Estimated by a model fitted to DFT

Q: What does ML-predicted HSE06 give for a complex of an extra, interstitial C atom and an extra, interstitial Cu atom in 4H-SiC [P63mc]?
A: The fixed-charge binding energy (q = +1) is 1.04 eV.

Q: What does estimated HSE06 give for interstitial Cr and the Be_i defect side by side in diamond cubic Si?
A: The binding energy (positive if they attract) (Be_i(0) + Cr_i(+1) → Be_i–Cr_i(+1)) is 0.85 eV.

Q: What does ML-predicted HSE06 give for O on the Zr sublattice with a single Ga atom replacing Zr as its nearest neighbour in Hf0.5Zr0.5O2 in hafnia's polar orthorhombic form, with Hf and Zr in alternate (001) planes?
A: The equilibrium binding energy at the conduction band's bottom is -0.52 eV.

Q: What does ML-HSE06 give for the 1NN complex of the Mn_Hf substitutional defect with the Hf monovacancy in monoclinic HfO2?
A: The pair binding energy at total charge -2 is 0.77 eV.

Task: estimate the ML-HSE06 result for an As atom occupying a N site next to Mo at a Ga site in wurtzite GaN [P63mc].
Answer: binding energy for all-neutral constituents 0.55 eV

Q: What does ML-estimated HSE give for As on a lattice site complexed with vanadium on a lattice site in diamond-cubic Ge?
A: The Eb (As(Ge)^+ + vanadium(Ge)^- -> (As(Ge)–vanadium(Ge))^0, > 0 is attractive) is 0.74 eV.

Task: estimate the ML-predicted HSE06 result for Ca on Ga's site next to interstitial Na in monoclinic Ga2O3.
Answer: binding energy for all-neutral constituents 4 eV